At the ML-r²SCAN+rVV10 level, SrZn2As2 (0001) covered by gadolinium oxide (110) (remark: this method failed a lab check) shows a work per unit area to separate the interface into two free surfaces of 1.2 J/m^2.

At the ML-r²SCAN+rVV10 level, cuprous chromite (1-102) covered by titanium nitride (100) (remark: this method failed a lab check) shows a work per unit area to separate the interface into two free surfaces of 1.7 J/m^2.

According to ML-r²SCAN+rVV10, thallium tetrafluoroaluminate (001) covered by hafnium disulfide (0001) (remark: this method failed a lab check) has a work per unit area to separate the interface into two free surfaces of 0.2 J/m^2.

According to ML-r²SCAN+rVV10, titanium dioxide (100) (P42/mnm) covered by cadmium fluoride (110), fit 3 (remark: this method failed a lab check) has a work per unit area to separate the interface into two free surfaces of 0.9 J/m^2.

According to ML-r²SCAN+rVV10, antimony (0001) covered by hexagonal niobium nitride (10-10) (remark: this method failed a lab check) has a work per unit area to separate the interface into two free surfaces of 0.5 J/m^2.

At the ML-r²SCAN+rVV10 level, Mg2NF (001) covered by RbSmS2 (10-14) (remark: this method failed a lab check) shows a work per unit area to separate the interface into two free surfaces of 0.8 J/m^2.

According to ML-r²SCAN+rVV10, dicalcium stannide (001) covered by silica (001) (I-42d) (remark: this method failed a lab check) has a work per unit area to separate the interface into two free surfaces of 2.3 J/m^2.

According to ML-r²SCAN+rVV10, Ta4AlC3 (0001) covered by tetragonal molybdenum dioxide (100) (remark: this method failed a lab check) has a work per unit area to separate the interface into two free surfaces of 3.5 J/m^2.

According to ML-r²SCAN+rVV10, dimolybdenum carbide (111) covered by niobium diarsenide (10-1) (remark: this method failed a lab check) has a work per unit area to separate the interface into two free surfaces of 2.8 J/m^2.

At the ML-r²SCAN+rVV10 level, ditellurium pentoxide (100) covered by Y3Ge4 (001) (remark: this method failed a lab check) shows a work per unit area to separate the interface into two free surfaces of 4.0 J/m^2.

At the ML-r²SCAN+rVV10 level, P3221 SiO2(10-11) on Imm2 Cu2GeTe3(010) (remark: this method failed a lab check) shows a work per unit area to separate the interface into two free surfaces of 1.1 J/m^2.

At the ML-r²SCAN+rVV10 level, bismuth dioxide (100) covered by magnesium germanide (110) (remark: this method failed a lab check) shows a work per unit area to separate the interface into two free surfaces of 2.6 J/m^2.

At the ML-r²SCAN+rVV10 level, Pm-3m CsBr(110) on Fm-3m Ac(111) (remark: this method failed a lab check) shows a work per unit area to separate the interface into two free surfaces of 0.5 J/m^2.

At the ML-r²SCAN+rVV10 level, I222 Ag2BaSnS4(010) on C2/m AlNbO4(001) (remark: this method failed a lab check) shows a work per unit area to separate the interface into two free surfaces of 0.4 J/m^2.

According to ML-r²SCAN+rVV10, titanium disulfide (0001) covered by sodium sulfide (111) (remark: this method failed a lab check) has a work per unit area to separate the interface into two free surfaces of 0.4 J/m^2.

According to ML-r²SCAN+rVV10, copper (100) covered by boron arsenide (100), fit 4 (remark: this method failed a lab check) has a work per unit area to separate the interface into two free surfaces of 2.6 J/m^2.

At the ML-r²SCAN+rVV10 level, tin (110) covered by BaMg2Sb2 (0001) (remark: this method failed a lab check) shows a work per unit area to separate the interface into two free surfaces of 0.9 J/m^2.

At the ML-r²SCAN+rVV10 level, Fm-3m SrSe(100) on R-3 Pd20Te7(11-20), fit 2 (remark: this method failed a lab check) shows a work per unit area to separate the interface into two free surfaces of 1.1 J/m^2.

According to ML-r²SCAN+rVV10, zirconium nitride (100) covered by potassium magnesium fluoride (100) (remark: this method failed a lab check) has a work per unit area to separate the interface into two free surfaces of 1.1 J/m^2.

At the ML-r²SCAN+rVV10 level, BaGeSe3 (210) (P4mm) covered by KNdS2 (10-14) (remark: this method failed a lab check) shows a work per unit area to separate the interface into two free surfaces of 0.6 J/m^2.

At the ML-r²SCAN+rVV10 level, Pm-3m LuMg(100) on R-3m Bi2Te3(0001) (remark: this method failed a lab check) shows a work per unit area to separate the interface into two free surfaces of 2.5 J/m^2.

According to ML-r²SCAN+rVV10, indium monosulfide (010) covered by InGaSb2 (100) [zincblende (110)] (remark: this method failed a lab check) has a work per unit area to separate the interface into two free surfaces of 0.9 J/m^2.

According to ML-r²SCAN+rVV10, bcc tungsten (110) covered by aluminum (100) (remark: this method failed a lab check) has a work per unit area to separate the interface into two free surfaces of 4.3 J/m^2.

According to ML-r²SCAN+rVV10, titanium carbide (100) covered by zinc selenide (110) (remark: this method failed a lab check) has a work per unit area to separate the interface into two free surfaces of 0.7 J/m^2.

At the ML-r²SCAN+rVV10 level, tin disulfide (0001) covered by tantalum phosphide (101) (remark: this method failed a lab check) shows a work per unit area to separate the interface into two free surfaces of 1.6 J/m^2.

According to ML-r²SCAN+rVV10, zirconium silicate (110) covered by strontium sulfide (100) (remark: this method failed a lab check) has a work per unit area to separate the interface into two free surfaces of 0.5 J/m^2.

At the ML-r²SCAN+rVV10 level, Pd7Se2 (001) covered by palladium monotelluride (10-11) (remark: this method failed a lab check) shows a work per unit area to separate the interface into two free surfaces of 1.9 J/m^2.

According to ML-r²SCAN+rVV10, Mg5Nb4O15 (0001) (P-3m1) covered by nickel monoaluminide (111) (remark: this method failed a lab check) has a work per unit area to separate the interface into two free surfaces of 1.3 J/m^2.

According to ML-r²SCAN+rVV10, CdZnTe2 (112) [zincblende (110)] covered by HfRu (110) (remark: this method failed a lab check) has a work per unit area to separate the interface into two free surfaces of 2.0 J/m^2.

According to ML-r²SCAN+rVV10, actinium (100) covered by gallium phosphide (110) (remark: this method failed a lab check) has a work per unit area to separate the interface into two free surfaces of 1.9 J/m^2.

According to ML-r²SCAN+rVV10, lead selenide (110) covered by rubidium chloride (110) (remark: this method failed a lab check) has a work per unit area to separate the interface into two free surfaces of 0.4 J/m^2.

At the ML-r²SCAN+rVV10 level, Fm-3m Al(100) on Pnma SrZnO2(001) (remark: this method failed a lab check) shows a work per unit area to separate the interface into two free surfaces of 1.7 J/m^2.